Estimated by a model fitted to DFT

Task: estimate the ML-estimated DFT-r2SCAN result for diffusion of interstitial S in ordered crystalline InGaZnO4 (charge state -2).
Answer: migration barrier 1.16 eV

Q: What does ML-DFT-HSE06 give for the Ni_i-Hf_O complex in monoclinic HfO2 (remark: shallow levels aren't counted)?
A: The (-/2-) charge transition level below the CBM is 0.56 eV.

Q: What does ML-estimated DFT-r2SCAN give for diffusion of interstitial Zn in AlAs (charge state +2)?
A: The migration barrier is 0.53 eV.

Q: What does ML-DFT-r2SCAN give for Au migration by the interstitial mechanism in CdTe [F-43m] (zinc-blende, charge +3)?
A: The migration barrier is 0.89 eV.

Q: What does surrogate DFT-HSE06 give for the Ta_Zn-In_Zn complex in ZnO?
A: The pair binding energy (positive = bound) for In_Zn^+ + Ta_Zn^2+ ⇌ (In_Zn–Ta_Zn)^3+ is -0.86 eV.

Task: estimate the ML-estimated DFT-HSE06 result for the Na_Zr-Ba_Zr complex in monoclinic ZrO2 [#14].
Answer: pair binding energy (positive = bound) for Ba_Zr^0 + Na_Zr^+ ⇌ (Ba_Zr–Na_Zr)^+ 1.78 eV

Task: estimate the surrogate DFT-HSE06 result for Al on Si's site next to F on Si's site in diamond cubic Si [Fd-3m].
Answer: pair binding energy (positive = bound) for Al_Si^- + F_Si^0 ⇌ (Al_Si–F_Si)^- 1.5 eV

Task: estimate the ML-DFT-HSE06 result for Al on Si's site next to Lu on Si's site in HfSiO4 [I41/amd] (remark: shallow levels aren't counted).
Answer: (-/2-) charge transition level below the CBM 5.64 eV

Task: estimate the estimated DFT-HSE06 result for Mg on In's site next to interstitial Mn in bixbyite In2O3 [Ia-3] (remark: shallow levels aren't counted).
Answer: (+/0) charge transition level above the VBM 2.48 eV

Q: What does estimated DFT-HSE06 give for the P_O-Hf_Al complex in sapphire (Al2O3) (remark: shallow levels aren't counted)?
A: The (3+/2+) charge transition level above the VBM is 1.65 eV.

Task: estimate the ML-DFT-r2SCAN result for diffusion of interstitial P in ZnSe (charge state 0).
Answer: migration barrier 0.74 eV

Task: estimate the surrogate DFT-HSE06 result for the Ni_i-C_Ge complex in zinc-blende Si0.5Ge0.5 (compositionally ordered alloy).
Answer: pair binding energy (positive = bound) for C_Ge^0 + Ni_i^+ ⇌ (C_Ge–Ni_i)^+ 0.11 eV

Task: estimate the ML-predicted DFT-HSE06 result for the Ni_i-F_N complex in GaN.
Answer: pair binding energy (positive = bound) for p-type limit, EF = Ev -2.02 eV

Q: What does ML-DFT-r2SCAN give for Te-vacancy-assisted migration of Te-site F in ZnTe (charge state +2)?
A: The migration barrier is 1.77 eV.

Task: estimate the ML-predicted DFT-r2SCAN result for O-vacancy-assisted migration of O-site As in anatase TiO2 (charge state +1).
Answer: migration barrier 2.26 eV

Task: estimate the estimated DFT-HSE06 result for vanadium at an interstitial site next to a substitutional Te impurity at the P site in InP (remark: shallow levels aren't counted).
Answer: (+/0) charge transition level above the VBM 1.31 eV

Task: estimate the surrogate DFT-r2SCAN result for diffusion of interstitial Cr in hexagonal BN (charge state +1).
Answer: migration barrier 0.31 eV

Q: What does estimated DFT-HSE06 give for Mg on W's site next to Ta on W's site in 2H-WSe2 [P63/mmc]?
A: The pair binding energy (positive = bound) for Mg_W^- + Ta_W^- ⇌ (Mg_W–Ta_W)^2- is -0.26 eV.

Task: estimate the ML-DFT-HSE06 result for the V_Si-Sc_Si complex in α-quartz SiO2.
Answer: pair binding energy (positive = bound) for Sc_Si^+ + V_Si^0 ⇌ (Sc_Si–V_Si)^+ 3.63 eV

Task: estimate the ML-DFT-HSE06 result for the Y_Ge-Ca_Ge complex in rutile GeO2 [#136].
Answer: pair binding energy (positive = bound) for Ca_Ge^2- + Y_Ge^- ⇌ (Ca_Ge–Y_Ge)^3- -0.74 eV

Task: estimate the surrogate DFT-HSE06 result for diffusion of interstitial As in rhombohedral LaAlO3 (charge state +3).
Answer: migration barrier 1.98 eV

Q: What does ML-estimated DFT-HSE06 give for the Pt_Si-N_C complex in 4H-SiC [#186]?
A: The pair binding energy (positive = bound) for neutral defects is 2.96 eV.

Task: estimate the ML-DFT-HSE06 result for the Ti_B-Mg_B complex in cubic BAs [#216].
Answer: pair binding energy (positive = bound) for n-type limit, EF = Ec 0.03 eV

Task: estimate the surrogate DFT-HSE06 result for the O_i-La_Sn complex in cassiterite (SnO2).
Answer: pair binding energy (positive = bound) for La_Sn^0 + O_i^+ ⇌ (La_Sn–O_i)^+ 1.52 eV

Q: What does surrogate DFT-HSE06 give for the Zn_Y-In_Y complex in C-type Y2O3?
A: The pair binding energy (positive = bound) for In_Y^0 + Zn_Y^- ⇌ (In_Y–Zn_Y)^- is 0.19 eV.

Q: What does surrogate DFT-HSE06 give for the O_i-Zn_Ge complex in Ge (remark: shallow levels aren't counted)?
A: The (-/2-) charge transition level above the VBM is 0.1 eV.

Task: estimate the ML-DFT-HSE06 result for the Te_O-N_O complex in monoclinic Ga2O3 (remark: shallow levels aren't counted).
Answer: (3+/2+) charge transition level above the VBM 1.47 eV

Q: What does surrogate DFT-HSE06 give for Mg on La's site next to interstitial K in hexagonal La2O3 [P-3m1] (remark: shallow levels aren't counted)?
A: The (+/0) charge transition level above the VBM is 0.68 eV.

Task: estimate the ML-predicted DFT-HSE06 result for the Ti_Ca-O_F complex in α-CaF2.
Answer: pair binding energy (positive = bound) for O_F^+ + Ti_Ca^2+ ⇌ (O_F–Ti_Ca)^3+ -0.41 eV

Q: What does ML-predicted DFT-HSE06 give for the Se_N-O_N complex in AlN?
A: The pair binding energy (positive = bound) for O_N^+ + Se_N^+ ⇌ (O_N–Se_N)^2+ is -0.43 eV.

Task: estimate the ML-estimated DFT-HSE06 result for the In_C-Al_C complex in cubic diamond (C).
Answer: pair binding energy (positive = bound) for Al_C^- + In_C^0 ⇌ (Al_C–In_C)^- 0.98 eV

Q: What does ML-predicted DFT-HSE06 give for the Te_S-Ca_W complex in 2H-WS2?
A: The pair binding energy (positive = bound) for EF = Ev + Eg/2 is 0.08 eV.